compound & space group & method & bulk modulus [GPa] \\
\hline
Li$_{9}$NS$_{3}$ & No. 1 & ML-r²SCAN & 45 \\